These calculated values have been blurred a little, so none is exact

approximate r²SCAN predicts that Fᵢ diffusion in fluorite-type cobalt disilicide (remark: The final single points moved r2SCAN's barrier by -0.30 eV, so it depends on the k-points, or on which electronic state a run finds) has a migration barrier (in all three dimensions) of 1.27 eV.
approximate HSE06 predicts that a substitutional C atom adjacent to a substitutional Si atom in germanium has a binding energy (positive if they attract) (C_Ge(0) + Si_Ge(0) → C_Ge–Si_Ge(0)) of -0.06 eV.
approximate HSE06 predicts that a substitutional Zr impurity at the Y site adjacent to an O-site vacancy in cubic yttrium oxide (#206) has a binding energy (positive if they attract) (Zr_Y(0) + v_O(0) → Zr_Y–v_O(0)) of 0.52 eV.
approximate HSE06 gives Cd on Ga's site next to F on N's site in wurtzite GaN (P63mc) a binding energy (positive if they attract) (between neutral defects) of 3.66 eV.
approximate HSE06 gives an aluminum–oxygen divacancy in α-alumina (#167) (remark: v_Al–v_O(+3) can rearrange into a lower defect; the host may rearrange around v_Al–v_O(+3); the host may rearrange around v_Al(+1); v_Al can rearrange into a lower defect) a binding energy (positive if they attract) (v_Al(+1) + v_O(+2) → v_Al–v_O(+3)) of 1.4 eV.
approximate HSE06 predicts that interstitial F adjacent to interstitial F in bixbyite indium oxide (remark: F_i–F_i(0) can rearrange into a lower defect; F_i–F_i can rearrange into a lower defect) has a transition level above valence band (0/-1) of 1.4 eV.
approximate HSE06 gives a substitutional O impurity at the As site adjacent to a substitutional Se impurity at the As site in gallium arsenide (remark: the host may rearrange around O_As–Se_As(0)) a transition level above valence band (+2/0) of 0.44 eV.
approximate HSE06 predicts that a substitutional P impurity at the Si site adjacent to a substitutional P impurity at the Si site in sinoite (disilicon dinitride oxide) has a binding energy (positive if they attract) (P_Si(-1) + P_Si(-1) → P_Si–P_Si(-2)) of 0.4 eV.
approximate HSE06 predicts that Be on B's site next to interstitial H in h-BN (P63/mmc) has a binding energy (positive if they attract) (Be_B(-1) + H_i(-1) → Be_B–H_i(-2)) of -0.71 eV.
approximate HSE06 predicts that vacancy-mediated P diffusion on the N sublattice in β-silicon nitride (q=+1) (remark: At the highest saddle the closed shell isn't the lowest electronic state) has a migration barrier (along [0 0 1]) of 5.25 eV.
approximate HSE06 gives N on O's site next to interstitial F in monoclinic ZrO2 (P21/c) (remark: N_O–F_i can rearrange into a lower defect; F_i can rearrange into a lower defect) a binding energy (positive if they attract) (N_O(-1) + F_i(-1) → N_O–F_i(-2)) of 0.18 eV.
approximate r²SCAN predicts that Zr migration by the vacancy mechanism in TiO2 (I41/amd) (anatase, on Ti's site, paired with a vacancy of Ti, charge -4) (remark: The r2SCAN search in 96 sites also met a path whose top is at only about 2.0 eV) has a migration barrier (in all three dimensions) of 2.6 eV.